# A fitted model's guesses for possibly hypothetical materials (not first-principles results)

With ML-r2SCAN, we obtain for Ti7Co3B8 (P6/mmm) an absorption of a small sphere in water (400 to 700 nm) of 12.2 μm²/μm³.
Calculations on Pr4Ti (P2_1) with ML-r2SCAN yield an absorption of a small sphere in water (400 to 700 nm) of 14.3 μm²/μm³.
With ML-r2SCAN, we obtain for CaBa5Ag6 (P2/m) an absorption of a small sphere in water (400 to 700 nm) of 22.0 μm²/μm³.
With ML-r2SCAN, we obtain for Pd2Cu5Zn5 (Pmmm) an absorption of a small sphere in water (400 to 700 nm) of 26.9 μm²/μm³.
With ML-r2SCAN, we obtain for CaRhIn2 (I4/mmm) an absorption of a small sphere in water (400 to 700 nm) of 20.7 μm²/μm³.
With ML-r2SCAN, we obtain for Pd2LaAl2 (P4/mbm) an absorption of a small sphere in water (400 to 700 nm) of 18.6 μm²/μm³.
With ML-r2SCAN, we obtain for NbRu2Zn (P4/mmm) an absorption of a small sphere in water (400 to 700 nm) of 6.95 μm²/μm³.
With ML-r2SCAN, we obtain for Ba3Ca6Ga4Ge2 (P-6) an absorption of a small sphere in water (400 to 700 nm) of 20.4 μm²/μm³.
Calculations on CrPt2Ni4 (R-3m) with ML-r2SCAN yield an absorption of a small sphere in water (400 to 700 nm) of 13.3 μm²/μm³.
With ML-r2SCAN, we obtain for Mn8In2Ga6Co17Pt (R-3m) an absorption of a small sphere in water (400 to 700 nm) of 10.1 μm²/μm³.
Calculations on O3Al2Ge (P6_3/mmc) with ML-r2SCAN yield an absorption of a small sphere in water (400 to 700 nm) of 22.9 μm²/μm³.
Calculations on Y2MgGa9 (P4/mmm) with ML-r2SCAN yield an absorption of a small sphere in water (400 to 700 nm) of 8.00 μm²/μm³.
Calculations on MgZr2CdAu2 (Pm-3m) with ML-r2SCAN yield an absorption of a small sphere in water (400 to 700 nm) of 17.4 μm²/μm³.
Calculations on Ni2ZnNb2 (P4/mbm) with ML-r2SCAN yield an absorption of a small sphere in water (400 to 700 nm) of 9.6 μm²/μm³.
Calculations on Ca4La6Mn5Sn10 (C2/m) with ML-r2SCAN yield an absorption of a small sphere in water (400 to 700 nm) of 14.8 μm²/μm³.
Calculations on Mg4RhGe (C2/c) with ML-r2SCAN yield an absorption of a small sphere in water (400 to 700 nm) of 15.4 μm²/μm³.